Task: estimate the ML-r2SCAN+rVV10 and r2SCAN result for Sr2MgN2 (space group Cmc21).
Answer: size of hydrostatic d 1.46 pC/N

Task: estimate the ML-r²SCAN result for ordered Sc0.25Ga0.75N (space group No. 215).
Answer: size of hydrostatic d 0.03 pC/N

Q: What does ML-r2SCAN+U and HSE06 give for CuNiAs4O12 (space group No. 5)?
A: The size of hydrostatic d is 1.90 pC/N.

Task: estimate the ML-r2SCAN+rVV10 and r2SCAN result for Sr4OCl6 (space group P63mc).
Answer: size of hydrostatic d 1.03 pC/N

Task: estimate the ML-r²SCAN result for strontium gallate (space group No. 40).
Answer: size of hydrostatic d 1.95 pC/N

Q: What does ML-r2SCAN and HSE06 give for Sc3MnAlS7 (space group No. 173)?
A: The size of hydrostatic d is 6.17 pC/N.

Task: estimate the ML-PBEsol+U result for tetrafluorogermane (space group No. 43).
Answer: size of hydrostatic d 6.77 pC/N

Q: What does ML-r2SCAN and HSE06 give for KPrMo2O8 (space group No. 156)?
A: The size of hydrostatic d is 1.86 pC/N.

Q: What does ML-r2SCAN+U and HSE06 give for TaFe2MoO6 (space group No. 146)?
A: The size of hydrostatic d is 2.64 pC/N.

Task: estimate the ML-r2SCAN+rVV10 and r2SCAN result for common salt (space group No. 186).
Answer: size of hydrostatic d 3.56 pC/N

Q: What does ML-r²SCAN give for SrGeP2 (space group No. 157)?
A: The size of hydrostatic d is 2.94 pC/N.

Task: estimate the ML-r²SCAN result for LuAl3N4 (space group No. 8).
Answer: size of hydrostatic d 2.12 pC/N